Task: estimate the ML-r²SCAN, quasi-harmonic to first order result for UTi₃ZnO₁₀ (uranium titanium zinc oxide) (Cmcm).
Answer: mean linear thermal expansion coefficient at 300 K from r2SCAN 6.0 ×10⁻⁶ K⁻¹

Task: estimate the ML-r²SCAN+rVV10 result for amorphous Al53Si20Sr14Ba13 oxide (remark: a learned potential made the glass).
Answer: density 3.46 g/cm^3

Task: estimate the ML model of a learned potential result for non-crystalline scandium aluminum silicon oxide (Sc₀.₅₁Al₀.₃₈Si₀.₁₁O₁.₅₅₅).
Answer: density 3.35 g/cm^3

Q: What does ML-r²SCAN give for an OsO₂/InGaP₂(001) stack?
A: The interfacial energy is -1.59 J m⁻².

Task: estimate the ML model of the study of a defect (r²SCAN, against HSE06's band edges) result for Mn_{Ni} in NiIn₂O₄ (nickel indium oxide) (P4₁22) (remark: further charges may be stable).
Answer: defect formation energy E_f (EF at midgap, most favorable chemical potentials) -1.00 eV

Task: estimate the ML-r²SCAN+rVV10 result for non-crystalline In-W-Zn-O (cation ratio In:W:Zn = 85:9:6) (remark: a learned potential made the glass).
Answer: density 6.92 g/cm^3

Q: What does ML-r²SCAN on a learned potential's paths give for ruthenium hopping between interstitial positions in SiAs₂Ru (Cmmm) (path: the easiest)?
A: The migration barrier is 1.10 eV.

Task: estimate the ML-r²SCAN result for La₂Ga₈SiGePt₄ (Pmma).
Answer: shear elastic modulus 48.1 GPa

Q: What does an ML model of a dielectric-dependent hybrid + SOC give for the interface of NaTa₀.₂₅Sb₀.₇₅O₃ with La₀.₅Y₀.₅ScO₃ on a (001) LSAT substrate (remark: this method failed a lab check)?
A: The CBO (second layer relative to the first layer) is 2.65 eV.

Task: estimate the ML-r²SCAN result for a neutral Mg vacancy in SrCu2Mg2 (I4/mmm) (Mg-rich).
Answer: ΔEf 1.10 eV

Q: What does ML-HSE give for NaIrO2 (R-3m)?
A: The ε_inf is 5.08.

Task: estimate the ML-r²SCAN result for Vac_{In}× in LiCa₄In₃ intermetallic (R32) (in the indium-rich limit).
Answer: ΔEf 1.66 eV